Approximate values from a learned model for possibly hypothetical materials.

When Rb3AgMg2Br8 (P-3m1) is calculated with ML-r²SCAN + spin-orbit coupling, the linear spin-splitting coefficient of the conduction band is 0.0000 eV Å.

When C12H23PSe (P-1) is calculated with ML-r²SCAN + spin-orbit coupling, the linear spin-splitting coefficient of the conduction band is 0.0000 eV Å.

We ran ML-r²SCAN + spin-orbit coupling on CsKZnSn (P2_1/m) and found that its linear spin-splitting coefficient of the conduction band is 0.0000 eV Å.

When Ca4ZnNiCl4O4 (Cm) is calculated with ML-r²SCAN + spin-orbit coupling, the linear spin-splitting coefficient of the conduction band is 0.0782 eV Å.

When BaSr3Te4 (Pm-3m) is calculated with ML-r²SCAN + spin-orbit coupling, the linear spin-splitting coefficient of the conduction band is 0.0000 eV Å.

When Si26H18N4 (P-1) is calculated with ML-r²SCAN + spin-orbit coupling, the linear spin-splitting coefficient of the conduction band is 0.0000 eV Å.

We ran ML-r²SCAN + spin-orbit coupling on Ra2YBiO5 (Pc) and found that its linear spin-splitting coefficient of the conduction band is 0.3814 eV Å.

We ran ML-r²SCAN + spin-orbit coupling on SrAgSeF (P4/nmm) and found that its linear spin-splitting coefficient of the conduction band is 0.0000 eV Å.

When C7H5N3OTc (P21/c) is calculated with ML-r²SCAN + spin-orbit coupling, the linear spin-splitting coefficient of the conduction band is 0.0000 eV Å.

We ran ML-r²SCAN + spin-orbit coupling on LiNd6O4(BO3)3F2 (C2/c) and found that its linear spin-splitting coefficient of the conduction band is 0.0000 eV Å.

When FrK4Mg2Cl9 (C222_1) is calculated with ML-r²SCAN + spin-orbit coupling, the linear spin-splitting coefficient of the conduction band is 0.0652 eV Å.

We ran ML-r²SCAN + spin-orbit coupling on CsRbAc2W4O16 (P-1) and found that its linear spin-splitting coefficient of the conduction band is 0.0000 eV Å.

We ran ML-r²SCAN + spin-orbit coupling on AcScSe3 (R3m) and found that its linear spin-splitting coefficient of the conduction band is 0.0902 eV Å.

When TlSO3Cl (R-3m) is calculated with ML-r²SCAN + spin-orbit coupling, the linear spin-splitting coefficient of the conduction band is 0.0000 eV Å.

We ran ML-r²SCAN + spin-orbit coupling on KTlGeSeS2 (C2/m) and found that its linear spin-splitting coefficient of the conduction band is 0.0000 eV Å.

We ran ML-r²SCAN + spin-orbit coupling on SbLi3N2H6S (P1) and found that its linear spin-splitting coefficient of the conduction band is 0.1269 eV Å.

When ScSeBr (Pmmn) is calculated with ML-r²SCAN + spin-orbit coupling, the linear spin-splitting coefficient of the conduction band is 0.0000 eV Å.

We ran ML-r²SCAN + spin-orbit coupling on Na6Si2O7 (P-1) and found that its linear spin-splitting coefficient of the conduction band is 0.0000 eV Å.

When BaHBr (P4/nmm) is calculated with ML-r²SCAN + spin-orbit coupling, the linear spin-splitting coefficient of the conduction band is 0.0000 eV Å.

We ran ML-r²SCAN + spin-orbit coupling on Tl2BiInF6 (R3) and found that its linear spin-splitting coefficient of the conduction band is 0.8559 eV Å.

We ran ML-r²SCAN + spin-orbit coupling on C10H20I8Se4 (P-1) and found that its linear spin-splitting coefficient of the conduction band is 0.0000 eV Å.

When Cs5GeAs3 (Pnma) is calculated with ML-r²SCAN + spin-orbit coupling, the linear spin-splitting coefficient of the conduction band is 0.0000 eV Å.

When Rb2KBiF6 (Fm-3m) is calculated with ML-r²SCAN + spin-orbit coupling, the linear spin-splitting coefficient of the conduction band is 0.0000 eV Å.

When Si2P2Se (R3m) is calculated with ML-r²SCAN + spin-orbit coupling, the linear spin-splitting coefficient of the conduction band is 0.0868 eV Å.

We ran ML-r²SCAN + spin-orbit coupling on Rb3Mg3AlIn2Sb6 (R-3) and found that its linear spin-splitting coefficient of the conduction band is 0.0000 eV Å.

We ran ML-r²SCAN + spin-orbit coupling on Sr3SnTe4 (P4/mmm) and found that its linear spin-splitting coefficient of the conduction band is 0.0000 eV Å.

When K3Li6Ca3Y5Sb10 (P-3m1) is calculated with ML-r²SCAN + spin-orbit coupling, the linear spin-splitting coefficient of the conduction band is 0.0000 eV Å.

We ran ML-r²SCAN + spin-orbit coupling on Cs2NaVTe4 (Cc) and found that its linear spin-splitting coefficient of the conduction band is 0.0878 eV Å.

When Sr2CrN3 (P-1) is calculated with ML-r²SCAN + spin-orbit coupling, the linear spin-splitting coefficient of the conduction band is 0.0000 eV Å.

When Ba3CaAl8Se4S12 (C2/m) is calculated with ML-r²SCAN + spin-orbit coupling, the linear spin-splitting coefficient of the conduction band is 0.0000 eV Å.

When Cs3Rb3I2F4 (P2_1) is calculated with ML-r²SCAN + spin-orbit coupling, the linear spin-splitting coefficient of the conduction band is 0.0896 eV Å.

We ran ML-r²SCAN + spin-orbit coupling on K2BiPaO6 (Fm-3m) and found that its linear spin-splitting coefficient of the conduction band is 0.0000 eV Å.